1. interface of β-Al0.75In0.5Ga0.75O3 with β-Al1.25In0.25Ga0.5O3 on β-In0.25Ga1.75O3(−201): an ML model of a dielectric-dependent hybrid + SOC (remark: this method failed a lab check) barrier height for electrons going from β-Al0.75In0.5Ga0.75O3 to β-Al1.25In0.25Ga0.5O3 0.5 eV
2. interface of β-Ga1.75In0.25O3 with β-In0.5Al1.5O3 on β-Al0.5Ga1.5O3(−201): an ML model of a dielectric-dependent hybrid + SOC (remark: this method failed a lab check) barrier height for electrons going from β-In0.25Ga1.75O3 to β-Al1.5In0.5O3 1.0 eV
3. interface of β-AlGaO3 with β-Al0.5In0.25Ga1.25O3 on β-Al1.5Ga0.5O3(010): an ML model of a dielectric-dependent hybrid + SOC (remark: this method failed a lab check) barrier height for electrons going from β-AlGaO3 to β-Al0.5In0.25Ga1.25O3 -1.0 eV
4. PbSnO3/BaZr0.5Ge0.5O3 on SrSnO3(001): an ML model of a dielectric-dependent hybrid + SOC (remark: this method failed a lab check) barrier height for electrons going from PbSnO3 to BaZr0.5Ge0.5O3 2.3 eV
5. interface of Ba0.5Sr0.5Hf0.75Ti0.25O3 with KNbO3 on Ba0.5Pb0.5HfO3(001): an ML model of a dielectric-dependent hybrid + SOC (remark: this method failed a lab check) barrier height for electrons going from Ba0.5Sr0.5Hf0.75Ti0.25O3 to KNbO3 -1.4 eV
6. β-Al0.5In0.5GaO3/β-Al0.25Ga1.75O3 on β-Al0.5Ga1.5O3(001): an ML model of a dielectric-dependent hybrid + SOC (remark: this method failed a lab check) barrier height for electrons going from β-Al0.5In0.5GaO3 to β-Al0.25Ga1.75O3 0.3 eV
7. interface of β-Ga1.25Al0.75O3 with β-AlGa0.5In0.5O3 on β-Al1.25In0.5Ga0.25O3(−201): an ML model of a dielectric-dependent hybrid + SOC (remark: this method failed a lab check) barrier height for electrons going from β-Al0.75Ga1.25O3 to β-AlIn0.5Ga0.5O3 -0.2 eV
8. interface of SrSn0.5Zr0.5O3 with Pb0.5Sr0.5HfO3 on KNbO3(001): an ML model of a dielectric-dependent hybrid + SOC (remark: this method failed a lab check) barrier height for electrons going from SrZr0.5Sn0.5O3 to Sr0.5Pb0.5HfO3 -1.5 eV
9. interface of β-AlGaO3 with β-Ga1.75In0.25O3 on β-Al0.5In0.5GaO3(001): an ML model of a dielectric-dependent hybrid + SOC (remark: this method failed a lab check) barrier height for electrons going from β-AlGaO3 to β-In0.25Ga1.75O3 -0.9 eV
10. interface of LaScO3 with SrHfO3 on BaSn0.25Ti0.75O3(001): an ML model of a dielectric-dependent hybrid + SOC (remark: this method failed a lab check) barrier height for electrons going from LaScO3 to SrHfO3 -0.3 eV
11. interface of β-AlGa0.75In0.25O3 with β-Al1.25In0.5Ga0.25O3 on β-AlGaO3(010): an ML model of a dielectric-dependent hybrid + SOC (remark: this method failed a lab check) barrier height for electrons going from β-AlIn0.25Ga0.75O3 to β-Al1.25In0.5Ga0.25O3 -0.3 eV
12. interface of β-In0.5Al0.5GaO3 with β-AlGa0.75In0.25O3 on β-Al0.5Ga1.5O3(−201): an ML model of a dielectric-dependent hybrid + SOC (remark: this method failed a lab check) barrier height for electrons going from β-Al0.5In0.5GaO3 to β-AlIn0.25Ga0.75O3 0.6 eV
13. interface of β-In0.5Al1.5O3 with β-Al0.25In0.25Ga1.5O3 on β-Al0.5Ga1.5O3(010): an ML model of a dielectric-dependent hybrid + SOC (remark: this method failed a lab check) barrier height for electrons going from β-Al1.5In0.5O3 to β-Al0.25In0.25Ga1.5O3 -0.8 eV
14. interface of LaSc0.75Ga0.25O3 with Ba0.5Sr0.5Zr0.25Sn0.75O3 on PbZrO3(001): an ML model of a dielectric-dependent hybrid + SOC (remark: this method failed a lab check) barrier height for electrons going from LaGa0.25Sc0.75O3 to Ba0.5Sr0.5Zr0.25Sn0.75O3 -1.9 eV
15. BiAl0.5Sc0.5O3/LaAlO3 on Ba0.5Pb0.5Sn0.5Ti0.5O3(001): an ML model of a dielectric-dependent hybrid + SOC (remark: this method failed a lab check) barrier height for electrons going from BiAl0.5Sc0.5O3 to LaAlO3 1.3 eV
16. interface of SrTiO3 with KSbO3 on NaTaO3(001): an ML model of a dielectric-dependent hybrid + SOC (remark: this method failed a lab check) barrier height for electrons going from SrTiO3 to KSbO3 -2.6 eV
17. β-Al0.75In0.5Ga0.75O3/β-Al0.25In0.25Ga1.5O3 on β-Ga2O3(010): an ML model of a dielectric-dependent hybrid + SOC (remark: this method failed a lab check) barrier height for electrons going from β-Al0.75In0.5Ga0.75O3 to β-Al0.25In0.25Ga1.5O3 0.0 eV
18. interface of SrHfS3 with SrTi0.5Sn0.5O3 on SrTiO3(001): an ML model of a dielectric-dependent hybrid + SOC (remark: this method failed a lab check) barrier height for electrons going from SrHfS3 to SrSn0.5Ti0.5O3 0.6 eV
19. interface of BaZrO3 with KSb0.5Nb0.5O3 on YLuO3(001): an ML model of a dielectric-dependent hybrid + SOC (remark: this method failed a lab check) barrier height for electrons going from BaZrO3 to KNb0.5Sb0.5O3 -1.0 eV
20. interface of La0.5Bi0.5Ga0.5Sc0.5O3 with SrTiO3 on BiScO3(001): an ML model of a dielectric-dependent hybrid + SOC (remark: this method failed a lab check) barrier height for electrons going from La0.5Bi0.5Ga0.5Sc0.5O3 to SrTiO3 -0.9 eV
21. interface of LaSc0.25Al0.75O3 with BiSc0.75Al0.25O3 on Y0.5Bi0.5Ga0.75Lu0.25O3(001): an ML model of a dielectric-dependent hybrid + SOC (remark: this method failed a lab check) barrier height for electrons going from LaAl0.75Sc0.25O3 to BiAl0.25Sc0.75O3 -1.6 eV
22. interface of NaNb0.75Ta0.25O3 with Pb0.5Sr0.5ZrO3 on KNbO3(001): an ML model of a dielectric-dependent hybrid + SOC (remark: this method failed a lab check) barrier height for electrons going from NaTa0.25Nb0.75O3 to Sr0.5Pb0.5ZrO3 1.7 eV
23. LaGa0.75Sc0.25O3/SrSnO3 on SrSnO3(001): an ML model of a dielectric-dependent hybrid + SOC (remark: this method failed a lab check) barrier height for electrons going from LaGa0.75Sc0.25O3 to SrSnO3 -2.6 eV
24. interface of SrTi0.75Sn0.25O3 with NaSbO3 on SrTiO3(001): an ML model of a dielectric-dependent hybrid + SOC (remark: this method failed a lab check) barrier height for electrons going from SrSn0.25Ti0.75O3 to NaSbO3 -1.3 eV